* a-GaSiTe (atomic ratio Ga:Si:Te = 16:14:70): ML-HSE06 (remark: a learned potential made the glass) estimated E_gap (excl. tail states) 1.50 eV
* a-Al–Sr–O (28.3 at.% Al, 14.6 at.% Sr and 57.1 at.% O): ML-r²SCAN+rVV10 (remark: a learned potential made the glass) Young's modulus of elasticity 88 GPa
* Lu2Ni2Zn [Immm], neutral Lu vacancy, Lu-rich: ML-r2SCAN ΔEf 2.89 eV
* Cd (0001) coating on Si₂N₂O (110) (sinoite structure): ML-r²SCAN+rVV10 with HSE06 band edges electron Schottky barrier 4.12 eV